These calculated values have been blurred a little, so none is exact.

Based on approximate r2SCAN with hybrid band edges, the conduction-edge offset (insulator relative to the semiconductor) for the a-Sr<sub>0.7</sub>Sc<sub>0.3</sub>O<sub>1.15</sub>–GaN interface (remark: a learned potential made the glass; this method failed a lab check: barrier for electrons) is estimated at about 1.73 eV.
Applied to the VNi<sub>2</sub>/β-Ga<sub>2</sub>O<sub>3</sub> (-201) interface (remark: this method failed its lab check), approximate r2SCAN with HSE06 band edges gives the Schottky barrier Φ<sub>n</sub> as 0.11 eV.
System: the HfSn/ZnO (0001) interface (remark: this method failed its lab check); functional: approximate r2SCAN with HSE06 band edges; Schottky barrier Φ<sub>n</sub>: -0.86 eV.
For reference, the approximate r2SCAN with HSE06 band edges Schottky barrier Φ<sub>n</sub> for the Zr<sub>5</sub>Si<sub>3</sub>/BeTe (110) interface (remark: this method failed a lab check: a barrier's change between two contacts on one III–V crystal; this method failed a lab check: a barrier's change between two nitrides or other such compounds on Si or Ge) is 1.5 eV.
Evaluating the Schottky barrier Φ<sub>n</sub> for NiB on AlGaN2(10-10) (remark: this method failed its lab check) with approximate r2SCAN with HSE06 band edges gives 1.4 eV.
Using approximate r2SCAN+rVV10 with HSE06 band edges, we find that the Schottky barrier Φ<sub>n</sub> for tetragonal TaAs (001) deposited on tetragonal TeO<sub>2</sub> (100) (remark: this method failed a lab check: a barrier's change between two metals on one substrate) is about 2.3 eV.
Our approximate r2SCAN with hybrid band edges estimate of the conduction-edge offset (insulator relative to the semiconductor) for the a-Al<sub>0.9</sub>Hf<sub>0.1</sub>O<sub>1.55</sub>–monolayer MoTe<sub>2</sub> interface (remark: a learned potential made the glass; this method failed its lab check) is about 1.4 eV.
The approximate r2SCAN+rVV10 with HSE06 band edges data give the Schottky barrier Φ<sub>n</sub> for cubic Cr (110) deposited on tetragonal HfO<sub>2</sub> (100) (remark: this method failed a lab check: a barrier's change between two metals on one substrate) as 0.75 eV.
With approximate r2SCAN+rVV10 with HSE06 band edges, the Schottky barrier Φ<sub>n</sub> for Rh (111)/Y<sub>2</sub>Si<sub>2</sub>O<sub>7</sub> (111) (thortveitite structure) is 3.16 eV.
The approximate r2SCAN with HSE06 band edges result for the Schottky barrier Φ<sub>n</sub> of the ZrSi<sub>2</sub>/GaN (0001) interface (remark: this method failed its lab check) is 1.3 eV.
Modelling the TaSi<sub>2</sub>/Si (100) interface, with F segregation (remark: this method failed its lab check) with approximate r2SCAN with HSE06 band edges, one finds that the Schottky barrier Φ<sub>n</sub> is 0.47 eV.
If approximate r2SCAN with HSE06 band edges is used for the VSi<sub>2</sub>/Si (110) interface, with Sc segregation (remark: this method failed its lab check), the resulting Schottky barrier Φ<sub>n</sub> is about 0.6 eV.
The approximate r2SCAN with HSE06 band edges Schottky barrier Φ<sub>n</sub> for the Hf<sub>2</sub>Si/Si (110) interface, with Pt segregation (remark: this method failed its lab check) is 0.46 eV.
